Estimates for ideal, clean interfaces

With estimated r2SCAN+rVV10, we obtain for antifluorite Ir2P(100) on top of bcc W(111) a W_sep of 5.94 J m-2.